Estimates for ideal, clean interfaces

Fm-3m Al(111) on Pm-3m ScPd3(100) by ML-estimated r2SCAN+rVV10 → work of interfacial separation 4 J m-2
P42/ncm AuBr(001) on P42/mnm GeO2(101) by ML-estimated r2SCAN+rVV10 → work of interfacial separation 0.24 J m-2
P4/mmm BaNb7O9(001) on I4/mmm NbGa3(001) by ML-estimated r2SCAN+rVV10 → work of interfacial separation 1.35 J m-2
praseodymium hexaboride (111) [Pm3̄m] on top of zinc selenide (110) [F4̄3m] by ML-estimated r2SCAN+rVV10 (remark: this method failed a lab check: work of separation) → work of interfacial separation 0.51 J m-2
Pm-3m VRh3(110) on Fm-3m NbN(100) by ML-estimated r2SCAN+rVV10 → work of interfacial separation 3 J m-2
Pm-3m FeCo(110) on R-3m TlSbTe2(0001) by ML-estimated r2SCAN+rVV10 (remark: this method failed a lab check: work of separation) → work of interfacial separation 0.77 J m-2
Fm-3m Cu(111) on R-3m Pt2Te3(0001) by ML-estimated r2SCAN+rVV10 → work of interfacial separation 1.39 J m-2
ruthenium (101̄1) [P6₃/mmc] on top of ScPd₃ (111) [Pm3̄m] by ML-estimated r2SCAN+rVV10 → work of interfacial separation 4.33 J m-2
nickel monoaluminide (110) [Pm3̄m] on top of FeNi₃ (100) [Pm3̄m] by ML-estimated r2SCAN+rVV10 → work of interfacial separation 3.98 J m-2
P63/mmc LiO(10-12) on I4/mmm Ca4Bi2O(001) by ML-estimated r2SCAN+rVV10 → work of interfacial separation 1.36 J m-2
yttrium monoselenide (100) [Fm3̄m] on top of La₂Pd₂O₅ (100) [P4₂/m] by ML-estimated r2SCAN+rVV10 (remark: this method failed a lab check: work of separation) → work of interfacial separation 1.33 J m-2
barium sulfide (100) [Fm3̄m] on top of Sr₄As₂O (101) [I4/mmm] by ML-estimated r2SCAN+rVV10 → work of interfacial separation 0.75 J m-2
LaRu₂ (111) [Fd3̄m] on top of Ba₄Sb₂O (101) [I4/mmm] by ML-estimated r2SCAN+rVV10 (remark: this method failed a lab check: work of separation) → work of interfacial separation 1.37 J m-2
I-42d CuInTe2(001) on F-43m ScNiBi(100) by ML-estimated r2SCAN+rVV10 → work of interfacial separation 1.56 J m-2
interface between cobalt (0001) and Ta-ended tantalum nitride (101̄2) (tungsten carbide type) by ML-estimated r2SCAN+rVV10 (remark: this method has passed no lab check, and failed one on pairs that react) → work of separation (WoS) 4.28 J m-2
P-31m Ta2N(10-10) on Pm-3m PrHg(111) by ML-estimated r2SCAN+rVV10 → work of interfacial separation 2.74 J m-2
calcium stannate (010) [Pnma] on top of cesium sulfide (001) [Pnma] by ML-estimated r2SCAN+rVV10 → work of interfacial separation 0.66 J m-2
sodium chloride (100) [Fm3̄m] on top of dysprosium chloride (001) [Cmcm] by ML-estimated r2SCAN+rVV10 → work of interfacial separation 0.15 J m-2
NdHg (111) [Pm3̄m] on top of strontium metaantimonate (112̄0) [P3̄1m] by ML-estimated r2SCAN+rVV10 (remark: this method failed a lab check: work of separation) → work of interfacial separation 3.39 J m-2
ditungsten carbide (111) [Pbcn] on top of tantalum diboride (101̄2) [P6/mmm] by ML-estimated r2SCAN+rVV10 → work of interfacial separation 4.65 J m-2
Im-3m Li(100) on Im-3m V(100) by ML-estimated r2SCAN+rVV10 → work of interfacial separation 1.68 J m-2
niobium carbide (100) [Fm3̄m] on top of Ta₃B₂ (110) [P4/mbm] by ML-estimated r2SCAN+rVV10 → work of interfacial separation 4.12 J m-2
sodium bromide (100) [Fm3̄m] on top of BaCu₂S₂ (100) [Pnma] by ML-estimated r2SCAN+rVV10 → work of interfacial separation 0.58 J m-2
calcium tungstate (112) [I4₁/a] on top of thulium oxyiodide (001) [P4/nmm] by ML-estimated r2SCAN+rVV10 → work of interfacial separation 0.24 J m-2